According to ML-HSE06, interstitial N in Ge9N13 (P63/m) (remark: further charges may be stable) has a (0/−1) defect level above the top of the valence band of 1.88 eV. At the ML-r2SCAN with HSE06 band edges level, a Si-on-N substitution in Al2YN3 (P-3m1) (remark: further charges may be stable) shows a (0/−1) defect level above the top of the valence band of 1.55 eV.